Output of a DFT surrogate for materials that may not exist.

Formula, Symmetry, System, Method, Remark, Result
ZnBe3Se4, P-43m, Li_Zn defect, ML-r2SCAN with HSE06 band edges, further charges may be stable, transition level above valence band (0/-1) 0.31 eV
K2TeO2S2, C2/c, -, ML-r2SCAN and r2SCAN+rVV10, -, static dielectric constant 8.3
Ag18PdN6Se5O18, P1, "Va_Se defect, growth conditions giving the lowest defect formation energy", ML-r2SCAN with HSE06 band edges, further charges may be stable, formation energy with Fermi level in mid gap 2.26 eV
Sc3Ge(221), Pm-3m, -, ML-r2SCAN meta-GGA, -, work function 3.31 eV
In0.25Ga0.75As0.3125Sb0.6875/InAs on InAs0.6875Sb0.3125(001), -, -, ML-HSE06 + SOC, this method failed a lab check, electron barrier from the first layer into the second -0.42 eV
EuGeF7, P21, -, ML-HSE06 hybrid DFT, -, estimated band gap 4.86 eV
amorphous Ge19Sb20Te43Se18, -, -, ML-r2SCAN+rVV10, a learned potential made the glass, formation energy -0.03 eV/atom
NbSi2(0001) on BaNb7O9(001), -, -, ML-r2SCAN+rVV10, this method failed a lab check, work of separation 1.69 J/m²
Lu3AlO6, Ia-3, -, ML-r2SCAN meta-GGA, -, mean lattice thermal conductivity with one isotope of each element at 300 K by the Boltzmann equation in r2SCAN 6.6 W/(m K)
Ag5Ge2Te7, C2, -, ML-r2SCAN+rVV10, -, estimated band gap 0.00 eV
K6BaSrTe5S9, P-1, "migration of the tellurium interstitial, path: the easiest", ML-HSE06 on a learned potential's paths, -, migration barrier 0.48 eV
Ba8Ag7RuO8, P-6m2, -, ML-HSE06 hybrid DFT, -, estimated band gap 0.08 eV
ThNiAl, F-43m, "(100) surface, from the bulk band edges", ML-r2SCAN meta-GGA, -, ionization energy 4.03 eV
Mg2Rh4PtSb3, P-4m2, -, ML-r2SCAN meta-GGA, -, formation energy -0.49 eV per atom
Mg3AlSb8Te4, P222, "neutral Te vacancy, Te-rich", ML-r2SCAN+rVV10, -, formation energy 2.25 eV
Ir2VO7, P2/c, -, ML-r2SCAN meta-GGA, -, bulk modulus 192 GPa
Pb(111) on ZnTiO3(10−14) (ilmenite structure), -, -, ML-r2SCAN+rVV10, this method failed a lab check, work of separation 0.46 J/m²
SrIrGeSb2, R3m, -, ML-r2SCAN meta-GGA, -, plasma frequency 3.82 eV
Sr3Sn5O12, Ia-3d, -, ML-r2SCAN meta-GGA, -, bulk modulus 103 GPa
IrGe(101) on polar orthorhombic ZrO2(100), -, -, ML-r2SCAN+rVV10, this method failed a lab check, work of separation 1.16 J/m²
MgGa2GeN4, Pmn21, -, ML-r2SCAN+rVV10, -, estimated band gap 2.80 eV
CdP2(100) covered by Pa(101), -, -, ML-r2SCAN+rVV10 with HSE06 band edges, this method failed a lab check, electron barrier 0.78 eV
Sc4Cr2Ga3C3, C2/c, -, ML-r2SCAN meta-GGA, -, formation energy -0.55 eV per atom
Cu(111)/TiS3 monolayer junction, -, -, ML-r2SCAN+rVV10 with HSE06 band edges, this method failed a lab check, electron barrier 0.19 eV